Machine-learning estimates for materials that may not exist.

Task: estimate the ML-r²SCAN result for La4Al9V3Si3Mo (P4/mmm).
Answer: bulk modulus 88 GPa

Q: What does ML-r²SCAN+rVV10 give for SrAl2Se4 (C2/c)?
A: The bulk modulus is 36 GPa.

Task: estimate the ML-r²SCAN result for Li2ZnZrS4 (Pc).
Answer: bulk modulus 45 GPa

Task: estimate the ML-r²SCAN result for BiO(NO3) (Cmme).
Answer: bulk modulus 52 GPa